ML-r²SCAN+rVV10 predicts that amorphous Hf51Ti26Sc23 oxide (remark: a learned potential made the glass) has an elastic modulus (E) of 140 GPa.

ML-r²SCAN+rVV10 predicts that the Cu(110)/ML ZrS3 junction has an energy per unit area to separate the interface into unrelaxed slabs of 2.0 J/m2.

ML-r²SCAN with HSE06 band edges predicts that Mn on Mo's site in YMo2SbO9 [C2/c] (in the growth that favours it most) (remark: further charges may be stable) has a formation energy with the Fermi level at midgap of 2.8 eV.

ML-r²SCAN+U and PBEsol+U gives NaV6CuO14 [P-4m2, #115] a high-frequency dielectric constant ε∞ of 6.2.